Approximate values: calculated results with some random noise added.

Modelling the ZrO2(111) (Fm-3m)/6H SiC(0001)B heterojunction with approximate r2SCAN+rVV10 with HSE06 band edges, one finds that the valence band offset ΔE_v (positive if lower in SiC) is -1.13 eV.
Checked the approximate r2SCAN+rVV10 with HSE06 band edges valence band offset ΔE_v (positive if lower in BaGeF6) for the AlGaAs2(100) (P-4m2) [zincblende (110)]/BaGeF6(11-20) (R-3m) heterojunction and got about 6.06 eV.
The valence band offset ΔE_v (positive if lower in Ca4P2O) for the Ba2ZnN2(001) (I4/mmm)/Ca4P2O(001) (I4/mmm) heterojunction, according to approximate r2SCAN+rVV10 with HSE06 band edges, is about -0.56 eV.
If you need the valence band offset ΔE_v (positive if lower in CdS) for the GeS(001) (Pnma)/CdS(110) (F-43m) heterojunction, approximate r2SCAN+rVV10 with HSE06 band edges gives about 1.4 eV.
We report the approximate r2SCAN+rVV10 with HSE06 band edges valence band offset ΔE_v (positive if lower in La2Hf2O7) for the GaSb(110) (F-43m)/La2Hf2O7(110) (Fd-3m) heterojunction as about 3.29 eV.
Turning to the Si2CN4(100) (Aea2)/Sr3SiO(010) (Pnma) heterojunction, the approximate r2SCAN+rVV10 with HSE06 band edges valence band offset ΔE_v (positive if lower in Sr3SiO) amounts to -3.3 eV.
Approximate r2SCAN+rVV10 with HSE06 band edges predicts the valence band offset ΔE_v (positive if lower in Ba2ZrO4) for the CaCd2As2(10-11) (P-3m1)/Ba2ZrO4(001) (I4/mmm) heterojunction to be 3.87 eV.
For the GaSe(0001) (P63/mmc)/MgF2(110) (P42/mnm) heterojunction, approximate r2SCAN+rVV10 with HSE06 band edges gives the valence band offset ΔE_v (positive if lower in MgF2) as about 5.7 eV.
As for the Lu2Ti2O7(100) (Fd-3m)/Ag2BaGeS4(001) (I-42m) heterojunction, the valence band offset ΔE_v (positive if lower in Ag2BaGeS4) with approximate r2SCAN+rVV10 with HSE06 band edges comes out at -1.8 eV.
Within approximate r2SCAN+rVV10 with HSE06 band edges, the valence band offset ΔE_v (positive if lower in YScO3) for the Ba3V2O8(01-12) (R-3m)/YScO3(001) (Pnma) heterojunction comes to -1.97 eV.
For the valence band offset ΔE_v (positive if lower in GaN) for the Ga2Se3(010) (Cc)/GaN(110) (F-43m) heterojunction, the approximate r2SCAN+rVV10 with HSE06 band edges value is about 0.8 eV.
When the LiRhO2(0001) (R-3m)/HfO2(111) (Fm-3m) heterojunction is treated with approximate r2SCAN+rVV10 with HSE06 band edges, the valence band offset ΔE_v (positive if lower in HfO2) is 4.10 eV.
With exchange and correlation described by approximate r2SCAN+rVV10 with HSE06 band edges, the valence band offset ΔE_v (positive if lower in PdS) for the AlSb(110) (F-43m)/PdS(100) (P42/m) heterojunction is about 0.17 eV.
Approximate r2SCAN+rVV10 with HSE06 band edges predicts the valence band offset ΔE_v (positive if lower in Ho2O2Se) for the AlAsO4(0001) (P3121)/Ho2O2Se(0001) (P-3m1) heterojunction (remark: 4f levels left out) to be about -4.4 eV.
As for the BaWO4(001) (I41/a)/Rb2Se3(010) (Cmc21) heterojunction, the valence band offset ΔE_v (positive if lower in Rb2Se3) with approximate r2SCAN+rVV10 with HSE06 band edges comes out at about -3.85 eV.
If approximate r2SCAN+rVV10 with HSE06 band edges is used for the BPO4(100) (I-4)/InSb(100) (F-43m) heterojunction, the resulting valence band offset ΔE_v (positive if lower in InSb) is -7.96 eV.
Modelling the ZrCoBi(110) (F-43m)/GdAlO3(001) (Pnma) heterojunction (remark: 4f levels left out) with approximate r2SCAN+rVV10 with HSE06 band edges, one finds that the valence band offset ΔE_v (positive if lower in GdAlO3) is about 4.15 eV.
For the Bi2Te2Se(0001) (R-3m)/MoTe2(0001) (P63/mmc) heterojunction, the approximate r2SCAN+rVV10 with HSE06 band edges valence band offset ΔE_v (positive if lower in MoTe2) is -0.21 eV.
